Predictions of a model fitted to DFT for real and hypothetical materials.

[ML-r²SCAN] Ba3 O7 Sr1 Zn3 (Pna2_1): largest longitudinal e = 0.69 C/m²
[ML-r²SCAN] SrGa2Sb2O7 (R32): largest longitudinal e = 0.08 C/m²
[ML-r2SCAN+rVV10 and r2SCAN] Ca3 P6 Sr2 Zn1 (P2_1): largest longitudinal e = 0.18 C/m²
[ML-r²SCAN] Au1 Ba2 In1 S9 Zn3 Zr1 (Cmc2_1): largest longitudinal e = 0.41 C/m²
[ML-r²SCAN] Ca1 O6 Se1 Sr1 Zn1 (F-43m): largest longitudinal e = 0.96 C/m²
[ML-r2SCAN+rVV10 and r2SCAN] Ca2GeSe2S2 (Ama2): largest longitudinal e = 0.72 C/m²
[ML-r2SCAN+rVV10 and r2SCAN] Ag2 Ca5 Cu4 S8 (P1): largest longitudinal e = 0.58 C/m²
[ML-r2SCAN+rVV10 and r2SCAN] In2 S1 Te3 Zn1 (P1): largest longitudinal e = 0.26 C/m²
[ML-r²SCAN] O3 Sr2 Zn1 (Cmc2_1): largest longitudinal e = 1.12 C/m²
[ML-r²SCAN] Ag2 Na4 O5 Ti1 (I4mm): largest longitudinal e = 0.26 C/m²
[ML-r²SCAN] PbGd2Hf2O9 (Cmc21): largest longitudinal e = 1.46 C/m²
[ML-r²SCAN] Ca1 Cd1 O4 Sr2 (P1): largest longitudinal e = 0.86 C/m²